Please note that all values here are machine-learned estimates of the indicated method's results, not actual calculations or measurements. Some random noise has been added.

For a system consisting of the Bi-on-P substitution and F on the P sublattice side by side in zinc-blende GaP, the estimated HSE06 pair binding energy (energy of the isolated neutral defects minus that of the neutral pair) is about 0.2 eV.
At the estimated HSE06 level, the neutral-pair binding energy (positive when the pair is more stable than its separate neutral parts) for Mn substituting for Si and one Ga atom in place of a host Si atom in adjacent positions in the SiGe, ordered as zinc blende (the real alloy is random) lattice is 0.46 eV.
In the estimated r2SCAN+rVV10 description of β-gallia-type Al2O3(100) coated with In(101), with O at 2.3 atoms per nm² at the boundary (remark: this method failed a lab check: a work of adhesion's change between two substrates), the interfacial work of separation (both surfaces relaxed, impurity retained by the one that binds it more strongly) is 0.68 J/m².
For a system consisting of the Ta interstitial in the first coordination shell of interstitial Mo in zircon, ZrSiO4, the estimated HSE06 neutral binding energy (referenced to the two isolated neutral defects, positive if pairing is favoured) is 1.30 eV.
The interface segregation energy that estimated r2SCAN assigns to the Au interstitial in the interfacial region of TiRh3/Si(001) (remark: an idealized interface) is -3.1 eV.
With the estimated HSE06 functional, the defect binding energy (pair and separate parts all uncharged, positive means bound) for the first-neighbour pair formed by an extra Au atom between lattice sites and Pd on the W sublattice in bulk 2H-WS2 works out to 1.5 eV.
For the neutral complex binding energy for F on the N sublattice directly beside Pt at a site normally held by B in BN (P63/mmc), the estimated HSE06 value is about 5.82 eV.
In this work, the relaxed work of separation (cost per unit area of detaching the film, with the impurity on the more favourable face) for Pd(111) deposited over B at a coverage of 0.33 ML on tungsten carbide-type MoC(10-10) (remark: this method has passed no lab check, and failed one on pairs that react) at the estimated r2SCAN+rVV10 level is 3.1 J/m2.
For the Au interstitial at the interface that Si(110) forms with Zr5Ge3 (Mn5Si3 type) (remark: an idealized interface), estimated r2SCAN gives the segregation energy (negative when the best interface site is more stable than a site inside the semiconductor) as about -3.2 eV.
Within the estimated r2SCAN+rVV10 approximation, the relaxed work of separation (impurity left on the energetically preferred surface) for Pt(111) on rhombohedral trifluoride-type AlF3(01-12) with Ti impurities at 1.2e15 cm⁻² where the two meet (remark: this method failed a lab check: a work of adhesion's change between two substrates) takes the value 0.8 J/m².
Turning to interstitial O at an interface site in the Nb/Si(001) stack (remark: an idealized interface), the estimated r2SCAN best-site segregation energy (interface minus semiconductor interior) amounts to -0.6 eV.
For a system consisting of an interface holding N at 7.3 atoms per nm² between W(110) and SiO2(101) (α-cristobalite structure) (remark: this method failed a lab check: a work of adhesion's change between two substrates), the estimated r2SCAN+rVV10 work of adhesion (energy per area to part the interface into relaxed surfaces, leaving the impurity where the energy is lower) is 0.4 J/m2.
